Estimated by a model fitted to DFT

formula  theory  remark  interfacial work of separation [J/m²]
ZrTe3(10-1)/Nb3S4(10-10) interface  estimated r2SCAN+rVV10  -  1.28
I41/amd WB(001) on P63/mmc Nb2GaC(0001)  estimated r2SCAN+rVV10  -  5.56
LaRh2(111)/V3S(110) interface  estimated r2SCAN+rVV10  -  2.59
NiAl(110) on BaWO4(101)  estimated r2SCAN+rVV10  this method failed a lab check: a work of adhesion's change between two substrates  0.47
Ce(001) on Ta-ended TaB2(0001)  estimated r2SCAN+rVV10  this method has passed no lab check, and failed one on pairs that react  3.52
TiSe(10-10)/SrIn2O4(001) interface  estimated r2SCAN+rVV10  this method failed a lab check: work of separation  1.12
F-43m ZnS(111)B on Fd-3m C(111)  estimated r2SCAN+rVV10  -  2.4
Pm-3m FeCo(110) on P63/mmc Dy(0001)  estimated r2SCAN+rVV10  -  3.45
Pd13Te3(111)/Zr2InN(0001) interface  estimated r2SCAN+rVV10  -  4.41
P6/mmm NbAu2(10-10) on Pnnm CrB4(101)  estimated r2SCAN+rVV10  -  4.18
Y(0001) on SrMoO4(112)  estimated r2SCAN+rVV10  this method failed a lab check: a work of adhesion's change between two substrates  2.3
Cmcm ScGe2(021) on Cmcm ZrGe2(010)  estimated r2SCAN+rVV10  -  2.34
Ra(110)/rhombohedral LaAlO3(10-14) interface  estimated r2SCAN+rVV10  this method failed a lab check: work of separation  0.89
P63/mmc Pt2Si3(0001) on P63/mmc CaIn2P2(0001)  estimated r2SCAN+rVV10  this method failed a lab check: work of separation  2.23
Mo(110)/ZnSiN2(120) interface  estimated r2SCAN+rVV10  this method failed a lab check: work of separation  3.32
Cr3Si(110)/IrO2(100) interface  estimated r2SCAN+rVV10  -  6.39
NiGe(101)/Ni3Sn4(100) interface  estimated r2SCAN+rVV10  -  2.9
Al(110)/RbHoSe2(10-11) interface  estimated r2SCAN+rVV10  this method failed a lab check: work of separation  0.58
Li(110)/Ra(100) interface  estimated r2SCAN+rVV10  -  0.52
CoAl(110)/Ni3Sn4(001) interface  estimated r2SCAN+rVV10  -  2.52
HoRh(110)/ZrIr3(111) interface  estimated r2SCAN+rVV10  -  3.79
SrSi6N8(110)/ZnSe2(110) interface  estimated r2SCAN+rVV10  -  1.69
NdZn(100)/ZrPtGe(100) interface  estimated r2SCAN+rVV10  -  3.18
LuS(100)/Sr2ZnN2(110) interface  estimated r2SCAN+rVV10  this method failed a lab check: work of separation  1.46
Rh(001) on PbF2(111)  estimated r2SCAN+rVV10  this method failed a lab check: a work of adhesion's change between two substrates  0.98
Ca3AsN(100)/NaCl(110) interface  estimated r2SCAN+rVV10  -  0.57
InP(111)B/Ge4As2Te7(0001) interface  estimated r2SCAN+rVV10  -  0.37
TiRu(100)/CdTe(100) interface  estimated r2SCAN+rVV10  this method failed a lab check: work of separation  2.31
P6/mmm LaGa2(10-12) on Fm-3m Rh(100)  estimated r2SCAN+rVV10  -  3.67
Au(001) on HfSi(210)  estimated r2SCAN+rVV10  this method has passed no lab check, and failed one on pairs that react  2.75
Cu3Ge(100)/CoSn(0001) interface  estimated r2SCAN+rVV10  -  3.5
Li(110)/KErTe2(10-14) interface  estimated r2SCAN+rVV10  this method failed a lab check: work of separation  0.9